Predictions of a model fitted to DFT for materials that may not exist (not first-principles results):

ML-r2SCAN with HSE06 band edges gives an arsenic vacancy defect in BaGa2As2 (P6_3/m, hexagonal) (remark: further charges may be stable) a (0/-) CTL below the CBM of 0.25 eV.
ML-r2SCAN+rVV10 gives a (211)-oriented surface of CaSe (Fm-3m, cubic) (from the bulk band edges) an electron affinity of 2.46 eV.
ML-r²SCAN gives Sr2Rh4PdSb3 (P-4m2) a reflectance at the dip of 44.8 %.
ML-r²SCAN predicts that Zr2Ni3Al5 (Cmc2_1, orthorhombic) has a density of states at the Fermi level of 0.402 per eV per atom.